According to ML-HSE, orthorhombic Rb$_{3}$Y$_{3}$Zr$_{2}$PoI$_{14}$ (Amm2) has a predicted band gap of 1.0 eV.
At the ML-HSE level, orthorhombic MgCu$_{3}$Si$_{3}$Ge$_{2}$Ir$_{6}$ (Pmm2) shows a predicted band gap of 0.0 eV.
At the ML-HSE level, monoclinic Sm$_{8}$O$_{11}$ (Cc) (remark: 4f levels left out) shows a predicted band gap of 1.9 eV.
According to ML-HSE, orthorhombic YAgF$_{4}$ (Cmmm) has a predicted band gap of 4.3 eV.
At the ML-HSE level, monoclinic Ge$_{26}$B$_{3}$Se (Pm) shows a predicted band gap of 0.0 eV.
At the ML-HSE level, monoclinic Li$_{2}$CaPuP$_{4}$ (P2/m) shows a predicted band gap of 0.1 eV.
At the ML-HSE level, CsNi11Sb12 (C2) shows a predicted band gap of 0.0 eV.
At the ML-HSE level, WMoTe3Se (P-6m2) shows a predicted band gap of 0.6 eV.
According to ML-HSE, rhombohedral Rb$_{2}$CsAg$_{3}$As$_{2}$ (R-3m) has a predicted band gap of 1.9 eV.
According to ML-HSE, Na3Sr2NpO6 (C2/m) has a predicted band gap of 3.2 eV.
According to ML-G0W0 with spin-orbit coupling, orthorhombic Ga$_{2}$Al$_{2}$GeP$_{2}$Te (P2$_{1}$2$_{1}$2) has a predicted band gap of 1.6 eV.
According to ML-QSGW, tetragonal CuZn$_{2}$AlSe$_{4}$ (I-42m) has a predicted band gap of 3.1 eV.